Estimates from a network trained on simulations for known or invented materials

| Compound | Space group | Method | Remark | ω_max(Γ) [cm^-1] |
|---|---|---|---|---|
| monoclinic Fe3O5 | P2/c | ML-r2SCAN+U | without LO-TO splitting | 693 |
| trigonal MgCaMnO4 | P-3m1 | ML-r2SCAN+U | without LO-TO splitting | 743 |
| CsRbS2 | Pnma | ML-r2SCAN+rVV10 | without LO-TO splitting | 470 |
| tetragonal Zn5In2Te8 | I-4m2 | ML-r2SCAN+rVV10 | without LO-TO splitting | 202 |
| Li2ZnGeTe4 | I-4 | ML-r2SCAN+rVV10 | without LO-TO splitting | 328 |
| trigonal WOS | P-3m1 | ML-r2SCAN+rVV10 | without LO-TO splitting | 649 |
| rhombohedral NiSn(InO3)2 | R-3 | ML-r2SCAN+U | without LO-TO splitting | 643 |
| monoclinic FeV2O7 | P21/m | ML-r2SCAN+U | without LO-TO splitting | 1032 |
| triclinic Cs4KZr7Ti4Nb7O42 | P1 | ML-r2SCANh | without LO-TO splitting | 945 |
| Sr10Tl2NiW6O32 | P212121 | ML-r2SCAN+U | without LO-TO splitting | 883 |
| Al6SnGeSe4 | I-4 | ML-r2SCAN | without LO-TO splitting | 400 |
| Li4Mg7NiI4O24 | P-1 | ML-r2SCANh | without LO-TO splitting | 799 |
| monoclinic BaNi(SeS3)2 | C2/c | ML-r2SCAN+U | without LO-TO splitting | 436 |
| LaInCu2F12 | R-3 | ML-r2SCAN | without LO-TO splitting | 596 |
| BaSrSi | P4/nmm | ML-r2SCAN | without LO-TO splitting | 208 |
| cubic Lu2V2O7 | Fd-3m | ML-r2SCAN | without LO-TO splitting | 763 |